Estimates, from a fitted model

# ML-estimated photoelectric work function [eV]
In3O4: 4.21
Co5Cr3 (#38): 4.62
R-3m CuCoS2: 5.26
Zn3S4: 5.38
Er0.2Ho0.8FeO3: 4.62
TlBi0.45Sb0.55Te2: 4.76
CsPtCl3: 5.04
CoPH9C3Cl2: 4.95